Rough figures, taken from calculations and perturbed at random

When a single Zn atom replacing Al immediately neighbouring the Al monovacancy in wurtzite AlN is calculated with approximate HSE06 (remark: Zn_Al–v_Al(+1) can rearrange into a lower defect; Zn_Al–v_Al can rearrange into a lower defect), the transition level above valence band (+1/0) is 0.36 eV.